Surrogate-model predictions for known or invented materials:

According to ML-r2SCAN+U+rVV10 shifted to the HSE06 gap, trigonal potassium manganese scandium chloride KMnScCl6 (P-31c, No. 163) has a direct absorption at 589 nm of 0 per μm.